Surrogate-model predictions

Compound; Functional; Remark; Work of separation [J/m²]
C2/m TaSb2(20-1) on I4/mcm Ba3SiO5(001); estimated r²SCAN+rVV10; this method failed a lab check: work of separation; 0.85
P63/mmc C(0001) on Cmcm ScGe(010); estimated r²SCAN+rVV10; -; 0.53
hexagonal Ti2GaN(10-11)/cubic LaSe(100) interface; estimated r²SCAN+rVV10; -; 1.49
cubic Ta(110)/cubic Ni(111) interface; estimated r²SCAN+rVV10; -; 5.22
tetragonal NbP(001)/rhombohedral B6O(01-12) interface; estimated r²SCAN+rVV10; this method failed a lab check: work of separation; 4.19
cubic ZrB12(111)/hexagonal AlN(10-10) interface; estimated r²SCAN+rVV10; this method failed a lab check: work of separation; 2.89
tetragonal NbP(001)/cubic Lu2O3(100) interface; estimated r²SCAN+rVV10; this method failed a lab check: work of separation; 1.54
hexagonal Cr2AlC(0001)/tetragonal Y2BiO2(001) interface; estimated r²SCAN+rVV10; -; 2.86
Ni(001)/CuAl2-structured Ni2B(101) interface; estimated r²SCAN+rVV10; this method has passed no lab check, and failed one on pairs that react; 4.69
cubic Ir(111)/hexagonal Zr(0001) interface; estimated r²SCAN+rVV10; -; 5.89
orthorhombic V2MoO8(010)/monoclinic Y2Si2O7(010) interface; estimated r²SCAN+rVV10; -; 1.13
hexagonal Zr(0001)/tetragonal PdHg(110) interface; estimated r²SCAN+rVV10; -; 3.39
monoclinic TaTe2(20-1)/monoclinic La2SiO5(10-1) interface; estimated r²SCAN+rVV10; this method failed a lab check: work of separation; 0.45
tetragonal Ir3Si(001)/orthorhombic LiC(011) interface; estimated r²SCAN+rVV10; this method failed a lab check: work of separation; 2.59
tetragonal TiAl3(001)/tetragonal XeIF7(001) interface; estimated r²SCAN+rVV10; this method failed a lab check: work of separation; 3.82
tetragonal TaO2(100)/tetragonal Cu2HgGeS4(103) interface; estimated r²SCAN+rVV10; this method failed a lab check: work of separation; 0.92
tetragonal Sr3Ti2O7(001)/orthorhombic Cu2CdSiSe4(010) interface; estimated r²SCAN+rVV10; -; 0.41
hexagonal Co(10-11)/tetragonal CoGa3(001) interface; estimated r²SCAN+rVV10; -; 3.33
orthorhombic PtF4(100)/cubic SrMnO3(111) interface; estimated r²SCAN+rVV10; -; 2.36
orthorhombic TiGe2(010)/hexagonal NiSb(0001) interface; estimated r²SCAN+rVV10; -; 2.7
orthorhombic BiF3(101)/tetragonal K2PdCl4(100) interface; estimated r²SCAN+rVV10; -; 0.27
tetragonal Ba2PbO4(001)/tetragonal ZnSb2O6(100) interface; estimated r²SCAN+rVV10; -; 0.65
hexagonal NiSb(0001)/cubic C(111) interface; estimated r²SCAN+rVV10; this method failed a lab check: work of separation; 4.21
Tl(0001)/B-terminated aluminium diboride-structured ScB2(0001) interface; estimated r²SCAN+rVV10; this method has passed no lab check, and failed one on pairs that react; 1.96
P63mc GaN(10-10) on P-3m1 CaMg2Bi2(10-11); estimated r²SCAN+rVV10; -; 0.94
cubic NdCd(111)/cubic ZrRh3(111) interface; estimated r²SCAN+rVV10; -; 3.57
rhombohedral Sr3P2O8(0001)/rhombohedral MgB9N(0001) interface; estimated r²SCAN+rVV10; -; 0.98
cubic Pd(110)/cubic CoAl(110) interface; estimated r²SCAN+rVV10; -; 4.28
hexagonal Zn(0001)/cubic Mo3Ge(111) interface; estimated r²SCAN+rVV10; -; 3.22
orthorhombic Ag3Sn(100)/hexagonal MoTe2(0001) interface; estimated r²SCAN+rVV10; this method failed a lab check: work of separation; 0.62
Cmcm BaPd(010) on R-3m RbLaO2(0001); estimated r²SCAN+rVV10; this method failed a lab check: work of separation; 0.16
orthorhombic CrB(021)/tetragonal TiSb2(110) interface; estimated r²SCAN+rVV10; -; 3.6